Learned estimates of DFT results for known or invented materials (not first-principles results)

- orthorhombic Zn2Y2Se5 in C222_1: ML-r2SCAN+rVV10 ΔHf -1.52 eV per atom
- BaF2(111)/Al5C3N(0001) interface: ML-r2SCAN+rVV10 with HSE06 band edges barrier height for holes going from BaF2 to Al5C3N -5.39 eV
- tetragonal ZnPd7Sb2(103) surface in I4/mmm: ML-r2SCAN work function φ 4.63 eV
- tetragonal Ir3Mo2MnO14 in P4_2/mmc: ML-r2SCAN+rVV10 shear modulus G 71 GPa
- GaN(0001) with a LuB2 overlayer: ML-r2SCAN with HSE06 band edges (remark: this method failed a lab check) n-SBH 0.94 eV
- triclinic FeBi4O8 in P-1: ML-r2SCAN ε∞ 7.67
- C24H37AuCl4O10 in P-1: ML-r2SCAN, quasi-harmonic to first order mean linear thermal expansion coefficient at 300 K from r2SCAN 25.5 ppm/K
- 1L-SnSe/Pd(110) interface: ML-r2SCAN+rVV10 unrelaxed separation energy per unit area 3.11 J m-2
- Ba2FeInSe5 in Cmc21: ML-r2SCAN+rVV10 electron band mass 7.6 m_0
- amorphous HfO2 covered by largely disordered LaRe: ML-r2SCAN (remark: a learned potential made the glass; this method failed a lab check) effective work function 3.34 eV
- orthorhombic HfMgGd2Rb4O8(311) surface in Cmcm, from the bulk band edges: ML-HSE06 ionization energy 4.51 eV
- a-In2O3-ZnO-GeO2-Ga2O3 (30.7 mol% ZnO, 23.4 mol% GeO2 and 7.3 mol% Ga2O3, balance In2O3): ML-r2SCAN+rVV10 (remark: a learned potential made the glass) elastic modulus 100 GPa
- BaF2(110)/BeS(111)B: ML-r2SCAN+rVV10 (remark: this method failed a lab check) work of separation (WoS) 1.01 J m-2
- amorphous B2O3-doped TiO2 (10.5 mol% B2O3): ML-r2SCAN (remark: a learned potential made the glass) static relative permittivity 24.2
- orthorhombic Fe2MnSe3 in Pmc2_1, temperature: 300 K: ML-r2SCAN+rVV10 lattice thermal conductivity without isotope scattering 3.5 W/(m K)
- monoclinic ordered Mg0.5Zn0.5Se in Cm, vanadium on the Zn site, in the growth limit that most favours this defect: ML-r2SCAN+rVV10 with HSE06 band edges (remark: further charges may be stable) formation energy (EF = Eg/2) 1.04 eV
- cobalt containing dissolved hydrogen at 400 kelvin: ML-r2SCAN segregation free energy at grain boundaries (ΔF_seg) -0.25 eV
- a-As45Ga31Te14Si10: ML-HSE06 (remark: a learned potential made the glass) estimated gap without tail states 1.86 eV
- PrAu2Sn2 in P4/nmm, (100) surface: ML-r2SCAN surface energy per unit area 0.73 J m-2
- MgI2(0001)/V(110), lattice match 2: ML-r2SCAN+rVV10 (remark: this method failed a lab check) work of separation (WoS) 0.77 J m-2
- Cs2SiH6 in Fm-3m, (100) surface: ML-r2SCAN surface energy per unit area 0.12 J m-2
- amorphous Hf0.8Y0.2O1.9/InAlAs2 gate stack: ML-r2SCAN with hybrid band edges (remark: a learned potential made the glass; this method failed a lab check) barrier height for electrons going from InAlAs2 to Hf0.8Y0.2O1.9 1.87 eV
- amorphous Sr0.6Si0.4O1.4/4H-SiC gate stack: ML-r2SCAN with hybrid band edges (remark: a learned potential made the glass; this method failed a lab check) barrier height for electrons going from 4H-SiC to Sr0.6Si0.4O1.4 0.97 eV
- a-In36Te35Si18Sb11: ML-r2SCAN+rVV10 (remark: a learned potential made the glass) formation energy relative to the pure elements -0.10 eV per atom